Output of a DFT surrogate for materials that may not exist (not first-principles results)

| crystal | symmetry | system | functional | remark | result |
|---|---|---|---|---|---|
| Zr2H4CdN8O2 | P-1, triclinic | - | ML-r2SCAN+rVV10 | - | predicted least direct gap 3.12 eV |
| cesium calcium iodide Cs2CaI4 | C2/m, monoclinic | - | ML-r2SCAN+rVV10 shifted to the HSE06 gap | - | predicted onset above band gap 0.185 eV |
| Mn-Zn-Cr-Au compound Mn6Zn9CrAu16 | R3m, rhombohedral | - | ML-r2SCAN meta-GGA | - | interband ε2 (0.5 eV) 109 |
| Mg-Zr compound Mg2Zr | C2/m, monoclinic | - | ML-r2SCAN meta-GGA | - | resistivity times mean free path along best axis 16.9 ×10⁻¹⁶ Ω m² |
| CaZrFe12Si6Ge6 | Immm, orthorhombic | - | ML-r2SCAN meta-GGA | - | elastic constant (C66) 94.6 GPa |
| chromium titanium fluoride CrTiF6 | C2/m, monoclinic | - | ML-r2SCAN+U shifted to the HSE06 gap | - | birefringence at 589 nm 0.054 |
| Sc-Rh-Al compound Sc2RhAl | F-43m, cubic | - | ML-r2SCAN meta-GGA | - | volume 17.5 Å³ per atom |
| scandium zirconium nickel oxide Sc6Zr3Ni3O2 | Imm2, orthorhombic | - | ML-r2SCAN meta-GGA | - | resistivity times mean free path 25.4 ×10⁻¹⁶ Ω m² |
| Tb-Rh-Cd compound Tb3Rh2Cd3 | P-62m, hexagonal | - | ML-r2SCAN meta-GGA | - | reflectance (650 nm) 58.7 % |
| La3SbO7 | Cmcm, orthorhombic | - | ML-r2SCAN meta-GGA | - | Debye temperature of the mean phonon frequency 580 K |
| sodium silver rhodium iodide Na3AgRh4I16 | Pm, monoclinic | - | ML-r2SCAN+rVV10 shifted to the HSE06 gap | - | direct absorption at 589 nm 14.4 per μm |
| chromium iron nitride CrFe13N11 | P4/nmm, tetragonal | - | ML-r2SCAN meta-GGA | - | lead of parallel spins over the best other order -139 meV per magnetic atom |
| Y3Zn7Ga2FeRh10 | Cm, monoclinic | - | ML-r2SCAN meta-GGA | - | transverse sound speed 2.40 km/s |
| LiI (100)/ZnSe (110) interface | - | - | ML-r2SCAN+rVV10 with HSE06 band edges | - | conduction offset (film less substrate) 2.18 eV |
| TiO2 | I41/amd | interstitial H, in the growth that favours it most | ML-r2SCAN with HSE06 band edges | further charges may be stable | formation energy with Fermi level at valence band top (charge 0) 1.34 eV |
| ZrC (110)–Pt (111) interface | - | - | ML-r2SCAN+rVV10 | - | spacing 1.91 Å |